Estimates from a network trained on simulations (not calculations)

Na₂LiY₂₄Ag₉P₁₂O₂₄ (C2) / ML-HSE06 hybrid DFT / predicted E_gap: 1.48 eV
Rb₂TeAsS₆ (P-1) / ML-r2SCAN+rVV10 / shear modulus μ: 7.2 GPa
In₀.₈₇₅Ga₀.₁₂₅As₀.₄₃₇₅P₀.₅₆₂₅/Ga₀.₃₁₂₅Al₀.₆₈₇₅Sb heterojunction, strained to CdSe (001) / ML-HSE06 with spin–orbit coupling (remark: this method failed a lab check) / CBO (Al₀.₆₈₇₅Ga₀.₃₁₂₅Sb relative to In₀.₈₇₅Ga₀.₁₂₅As₀.₄₃₇₅P₀.₅₆₂₅): 1.11 eV
Bi₀.₅La₀.₅ScO₃/SrHfO₃ heterojunction, strained to PrScO₃ (001) / an ML model of a dielectric-dependent hybrid with spin–orbit coupling (remark: this method failed a lab check) / VBO (La₀.₅Bi₀.₅ScO₃ relative to SrHfO₃): 1.23 eV
In2(HTe)(SH) (Pm) / ML-r2SCAN+rVV10 / effective mass of electrons: 0.215 m₀
AlI₃ bilayer / ML-r2SCAN+rVV10 (remark: this method failed a lab check) / reversible work of separation per unit interface area: 0.166 J/m2
MgIn₂ (I4₁/amd), indium interstitial migration, path: the easiest / ML-r2SCAN on a learned potential's paths / Em: 0.05 eV
KRhZnH₆ (P312) / ML-r2SCAN+rVV10 / bulk elastic modulus: 31.5 GPa
AuInSe₂ (I-42d) / ML-HSE06 hybrid DFT / predicted E_gap: 0.00 eV
La₂Mg₁₇Ru₂Rh₂ (I-42m) / ML-r2SCAN meta-GGA / shear modulus μ: 29.3 GPa
R3m NiS(02-21)/P-1 In₄Sn₃O₁₂(001) / ML-r2SCAN+rVV10 with HSE06 band edges (remark: this method failed a lab check) / electron injection barrier: -0.10 eV
Y₄Lu₆FeNi₆O₂₇ (P-1) / ML-HSE06 hybrid DFT / predicted E_gap: 0.25 eV
La₃ZnTiS₇ (P4₃) / ML-r2SCAN+rVV10 / bulk elastic modulus: 67 GPa
Ta₄GaB (P4/nbm) / ML-r2SCAN meta-GGA / predicted E_gap: 0.00 eV
InNi₇P₄Pd (Cmmm) / ML-r2SCAN, quasi-harmonic to first order / average linear CTE at room temperature (r2SCAN): 12.6 ppm/K
In₀.₄₃₇₅Al₀.₁₈₇₅Ga₀.₃₇₅As₀.₆₂₅P₀.₃₇₅/In₀.₂₅Al₀.₇₅As₀.₁₂₅P₀.₈₇₅ heterojunction, strained to InP (001) / ML-HSE06 with spin–orbit coupling (remark: this method failed a lab check) / VBO (In₀.₄₃₇₅Al₀.₁₈₇₅Ga₀.₃₇₅As₀.₆₂₅P₀.₃₇₅ relative to In₀.₂₅Al₀.₇₅As₀.₁₂₅P₀.₈₇₅): 0.33 eV
CoPtF6 (R-3), neutral Co vacancy, Co-rich / ML-r2SCAN+U / energy of formation: 6.07 eV
Zn₂SnGeP₄ (I-4), interstitial arsenic atom (Asᵢ), in the growth that favours it most / ML-r2SCAN with HSE06 band edges (remark: further charges may be stable) / energy of defect formation with the Fermi level at the gap centre: 3.42 eV
Y₄Si₂O₇S₃ (I4₁/amd), zirconium at the yttrium position (Zr_Y) / ML-r2SCAN with HSE06 band edges (remark: further charges may be stable) / (+/0) defect level above the top of the valence band: 2.66 eV
Sn₂MnO₆ (P4₂/mnm), paired Mn-on-Sn and Sn-on-Mn antisites, charge: 0 / ML-r2SCAN+U / ΔE for site exchange of a nearby atom pair: 0.29 eV
β-Al₀.₇₅In₀.₅Ga₀.₇₅O₃/β-Ga₁.₅Al₀.₅O₃ heterojunction, strained to β-AlGaO₃ (001) / an ML model of a dielectric-dependent hybrid with spin–orbit coupling (remark: this method failed a lab check) / VBO (β-Al₀.₇₅In₀.₅Ga₀.₇₅O₃ relative to β-Al₀.₅Ga₁.₅O₃): 0.20 eV
LaBN3H3 (P63/m), (10-10) surface / ML-r2SCAN meta-GGA / ionisation energy: 4.42 eV
GaAsO4 (P3121), O vacancy, in the growth that favours it most / ML-r2SCAN with HSE06 band edges (remark: further charges may be stable) / energy of defect formation with the Fermi level at the gap centre: 1.14 eV
Fm-3m HfN(100)/Fd-3m CoAl₂O₄(100) / ML-r2SCAN+rVV10 with HSE06 band edges (remark: this method failed a lab check) / electron injection barrier: 2.54 eV
ZrTaNb₄Zn₂C₄ (Cmmm) / ML-r2SCAN meta-GGA / room-temperature resistivity: 44.7 μΩ-cm
C₁₁H₁₁NO₅Cr (P2₁) / ML-r2SCAN+rVV10 / mh*: 22.7 m₀
CaMnSiS₄ (I222), (010) surface plane / ML-r2SCAN+rVV10 / surface energy σ: 0.47 J/m2
AgScTe₂ (R-3m) / ML-r2SCANh / formation energy per atom: -0.96 eV atom⁻¹
La₆Mg₂₃N (Fm-3m), (310) surface plane / ML-r2SCAN meta-GGA / surface energy σ: 0.91 J/m2
amorphous Zn64Cr22Si14 oxynitride with 28% N / ML-r2SCAN meta-GGA (remark: a learned potential made the glass) / low-frequency dielectric constant: 13.4
NRh₂ (Immm), (110) surface plane / ML-r2SCAN meta-GGA / surface energy σ: 1.56 J/m2
melt-quenched amorphous Ga/Zr-doped SiO₂ (10 cation % Ga and 5 cation % Zr) / ML-r2SCAN meta-GGA (remark: a learned potential made the glass) / low-frequency dielectric constant: 4.45